Compound & Space group & Functional & Estimated band-gap energy [eV] \\
\hline
C$_{17}$H$_{16}$O$_{3}$ & P2$_{1}$ & an ML model of an optimally tuned hybrid & 5.43 \\
Cs2CdInAgI8 & P312 & ML-hybrid DFT (HSE06) & 2.00 \\
GaW7N16 & Amm2 & ML-hybrid DFT (HSE06) & 0.00 \\
GaLa$_{2}$Na$_{2}$O$_{9}$Y$_{3}$ & Amm2 & ML-hybrid DFT (HSE06) & 2.82 \\
Ba2Na3La3Ti8N16 & R32 & ML-hybrid DFT (HSE06) & 1.88 \\
BaRuZn3 & Pm-3m & ML-hybrid DFT (HSE06) & 0.00 \\
Mg$_{2}$Mn$_{3}$O$_{8}$ & C2/m & ML-hybrid DFT (HSE06) & 3.50 \\
Mn7Sc5O16 & P21/c & ML-hybrid DFT (HSE06) & 2.20 \\